Estimates, from a fitted model

ML-estimated thermal conductivity [W/(m K)]
Ni6RuGe2 | 10
Cd0.83Mn0.17Te | 1.7
Lu6HfTe10Se | 0.8
SrTi0.7Zr0.3O3 | 4.6
Sm2Ti2S2O13 | 2.5
PrIrSn5 | 14
Li6Cu6WSe3O21 | 2.4
Yb2Er2Lu2Ge6O21 | 3.6
SrAs | 2.1
CeFe4N12 | 13
VFeP | 12
Sc2CdF8 | 2.3
Rb3AsTe4 | 0.69
KLu2Ag3Te5 | 0.67
TeS2 | 1.8
NiAs0.95P0.05 | 20